Estimated by a model fitted to DFT

We ran ML-HSE06 on a complex of substitutional hafnium on the gallium sublattice and a silicon atom occupying a gallium site in zinc-blende GaAs (remark: shallow levels aren't counted) and found that its position of the +1/0 level above the VBM is 1.33 eV.

When a vacancy of Al next to interstitial Co in w-AlN is calculated with ML-HSE06 (remark: shallow levels aren't counted), the (0/-1) level measured from the valence band maximum is 2.79 eV.

When Hf replacing an O atom next to Re on the Hf site in Hf0.5Zr0.5O2 in hafnia's polar orthorhombic form, with Hf and Zr in alternate (001) planes is calculated with ML-predicted HSE06 (remark: shallow levels aren't counted), the +2/+1 level relative to the VBM is 3.42 eV.

We ran estimated r2SCAN on As_Si bound to a nearest-neighbour Si vacancy in the +2 charge state in SiC (space group F-43m) (3C) and found that its migration energy is 6.02 eV.

When N replacing an O atom paired with Zn at a Ge site in quartz-type GeO2 is calculated with surrogate HSE06 (remark: shallow levels aren't counted), the +2/+1 transition level relative to the CBM (downward) is 3.95 eV.

We ran surrogate HSE06 on Mn at a site normally held by Al paired with a vacant Al site at nearest-neighbour distance in theta-Al2O3 and found that its binding energy (attraction positive) for Mn_Al(+1) + v_Al(+1) → Mn_Al–v_Al(+2) is 0.05 eV.

We ran ML-HSE06 on As on N's site next to interstitial C in wurtzite GaN and found that its binding energy (attraction positive) for As_N(0) + C_i(+1) → As_N–C_i(+1) is 0.37 eV.

When an Ag_Hf substitution paired with Al replacing a Hf atom in monoclinic HfO2 is calculated with surrogate HSE06 (remark: shallow levels aren't counted), the E_C − ε(-2/-3) is 3.43 eV.

We ran ML-estimated HSE06 on a complex of vanadium in an interstitial position and nitrogen in an interstitial position in Si and found that its binding energy (positive if they attract) (N_i(-1) + vanadium_i(+1) → N_i–vanadium_i(0)) is 2.29 eV.

We ran surrogate HSE06 on one H atom in an interstitial position and the Ni interstitial side by side in BN (space group F-43m) and found that its association energy for H_i(+1) + Ni_i(0) → H_i–Ni_i(+1) is 1.39 eV.

We ran ML-estimated r2SCAN on Hf on interstitial sites in charge state +2 in β-Ga2O3 and found that its energy barrier for diffusion (excluding formation) is 1.88 eV.

We ran estimated HSE06 on a vanadium interstitial complexed with an In vacancy defect in zincblende InP (space group F4̄3m, cubic) and found that its pair binding energy (isolated defects minus complex) for EF = Ev + Eg/2 is 3.67 eV.

We ran surrogate HSE06 on the first-neighbour pair formed by one S atom in place of a host O atom and Zn on the Hf sublattice in hafnon, HfSiO4 and found that its fixed-charge binding energy for S_O(+2) + Zn_Hf(0) → S_O–Zn_Hf(+2) is 4.3 eV.

When the Fe_i defect immediately neighbouring the Cl_O substitutional defect in monoclinic ZrO2 is calculated with surrogate HSE06, the stabilization energy of the pair in Cl_O(+2) + Fe_i(+3) → Cl_O–Fe_i(+5) is -0.65 eV.

We ran ML-HSE06 on the nearest-neighbour configuration of a single F atom replacing O and the Na-on-Be substitution in wurtzite BeO (space group P63mc) and found that its pair binding energy for a Fermi level at the conduction band's bottom is -0.81 eV.

When a C atom at an interstitial site beside a N_Ge substitution in germanium is calculated with ML-predicted HSE06 (remark: shallow levels aren't counted), the transition level above valence band (0/-1) is 0.52 eV.

When B at a site normally held by Mg directly beside interstitial Cu in rock-salt MgO is calculated with ML-predicted HSE06, the binding energy (positive if they attract) (B_Mg(-1) + Cu_i(-1) → B_Mg–Cu_i(-2)) is 2.84 eV.

We ran ML-predicted HSE06 on a N interstitial beside Sb on the C site in C (space group Fd-3m) (remark: shallow levels aren't counted) and found that its energy of the +1/0 transition above the valence band top is 1.91 eV.

We ran estimated HSE06 on a nearest-neighbor pair of W at a La site and a S_O substitution in hexagonal La2O3 (space group P-3m1) (remark: shallow levels aren't counted) and found that its transition level above valence band (0/-1) is 4.34 eV.

We ran estimated HSE06 on a nearest-neighbor pair of La in place of one Ga atom and Ag at a Zn site in crystalline InGaZnO4, with Ga and Zn ordered in rows and found that its binding energy (positive if they attract) (Ag_Zn(+1) + La_Ga(+1) → Ag_Zn–La_Ga(+2)) is 0.04 eV.

When a vacancy on the oxygen site beside gallium substituting for zirconium in zircon, ZrSiO4 is calculated with ML-HSE06, the energy gain upon Ga_Zr(-1) + v_O(+2) → Ga_Zr–v_O(+1) is 1.53 eV.

When diffusing He interstitials in fluorite-type CoSi2 is calculated with ML-estimated r2SCAN, the migration barrier is 0.32 eV.

We ran estimated r2SCAN on the Be interstitial, q = +2 in zinc-blende BAs and found that its migration barrier is 1.09 eV.